Li2MgSiO4 [P21/c], at 300 K / ML-r²SCAN / median phonon lifetime (heat-carrying modes): 12 ps
Ba1 Ca1 N6 Sc2 [Pmc21], T = 300 K / ML-r²SCAN / median phonon lifetime (heat-carrying modes): 7 ps
Co1 Nd1 O3 Rb1 [C2/m], T = 300 K / ML-r²SCAN / median phonon lifetime (heat-carrying modes): 8 ps
In4 O11 Y4 [P1], T = 300 K / ML-r²SCAN / median phonon lifetime (heat-carrying modes): 11 ps
Ca1 Se4 Tm2 [Pnma], T = 300 K / ML-r²SCAN / median phonon lifetime (heat-carrying modes): 13 ps
K4 Mo3 O20 W3 [P21/m], T = 300 K / ML-r2SCAN+U / median phonon lifetime (heat-carrying modes): 2.3 ps
Al2 S4 Sr1 [I422], T = 300 K / ML-r2SCAN+rVV10 / median phonon lifetime (heat-carrying modes): 5 ps
As1 In1 O4 [P3121], T = 300 K / ML-r²SCAN / median phonon lifetime (heat-carrying modes): 8 ps